Estimates from a network trained on simulations (not first-principles results):

| crystal | symmetry | theory | remark | estimated band gap [eV] |
|---|---|---|---|---|
| H10C13O5 | P6_322, hexagonal | ML-DD-r2SCANH with spin-orbit coupling | - | 5.26 |
| Ag3S2 | R-3c, rhombohedral | ML-HSE06 hybrid DFT | - | 0.00 |
| C11H12Cl2N2OSe | P-1, triclinic | ML-HSE06 hybrid DFT | - | 3.35 |
| Al2Co4InO12Sc | P-1, triclinic | ML-evGW0 | - | 3.01 |
| Ag2F11LiMn2 | R-3, rhombohedral | ML-HSE06 hybrid DFT | - | 2.80 |
| Ba5Bi4TeS14 | P4/mnc | ML-HSE06 hybrid DFT | - | 1.53 |
| Fe3InO6 | P-1, triclinic | ML-HSE06 hybrid DFT | - | 3.37 |
| Ta18Ti3Ge8 | Cm | ML-HSE06 hybrid DFT | - | 0.00 |
| Cs2GeSc2Si | P4mm, tetragonal | ML-HSE06 hybrid DFT | - | 0.60 |
| BaLaMgNbO6 | R3, rhombohedral | ML-HSE06 hybrid DFT | - | 5.04 |
| In2Bi3Te5I2F3 | R3 | ML-HSE06 hybrid DFT | - | 1.50 |
| Ge2N2O | P-1, triclinic | ML-HSE06 hybrid DFT | - | 3.62 |
| K2CaO2 | Ibam | ML-HSE06 hybrid DFT | - | 3.73 |
| Ge2La6S14Zn | P2, monoclinic | ML-HSE06 hybrid DFT | - | 2.75 |
| C8H8CuN6O4 | P2_1/c, monoclinic | ML-HSE06 hybrid DFT | - | 3.75 |
| K2PdI2F4 | I4/mmm | ML-HSE06 hybrid DFT | - | 1.09 |
| Cl6F9In5 | P2_13, cubic | ML-HSE06 hybrid DFT | - | 3.72 |
| Sr3ZrMn2O9 | C2 | ML-HSE06 hybrid DFT | - | 3.05 |
| Br4EuSr | P2/m, monoclinic | ML-HSE06 hybrid DFT | - | 3.27 |
| AsNbSe | Immm, orthorhombic | ML-HSE06 hybrid DFT | - | 0.00 |
| Ag2AuBa2 | Amm2, orthorhombic | ML-HSE06 hybrid DFT | - | 0.00 |
| BaSm2Te5Zn | I4/mcm, tetragonal | ML-HSE06 hybrid DFT | 4f levels left out | 0.78 |
| Be2STe | Cm, monoclinic | ML-HSE06 hybrid DFT | - | 2.78 |
| CaO6Sb2 | P4_2/mnm, tetragonal | ML-HSE06 hybrid DFT | - | 2.94 |